Estimates, from a fitted model

# ML-estimated bulk modulus [GPa]; ML-estimated thermal conductivity [W/(m K)]; ML-estimated melting point T_m [K]; ML-estimated formation enthalpy [eV/at.]
GaRh2: 210 13.7 1598 -0.48
Ce0.4Sm0.6N: 143 3.00 2407 -1.8
P3Os2: 230 19.1 1822 -0.50
Al4GeO4 (P6_3mc, no. 186): 107 7.5 1681 -2.4
La3Ga2: 46.2 1.56 1252 -0.56
Ru3B (Cmcm, no. 63): 305 20.0 1920 -0.13
CdBr2O6: 25.4 1.68 617 -0.33
Ca4AlCu2F15: 79 2.34 1316 -3.5
HNb11: 183 25.1 2070 -0.03
Mn3.94Pt0.06Si7: 155 7.4 1538 -0.30
ScB2O2 (P4/mbm): 152 16.0 2059 -2.4
CoIS: 27.9 3.99 964 -0.36
BaZr0.81Fe0.19O3: 150 3.31 2320 -3.4
IrC4 (P6_3/mmc, no. 194): 235 57 1787 0.28
SmPt3P: 162 8.3 1723 -1.1
TeV2O7: 53 1.85 942 -2.0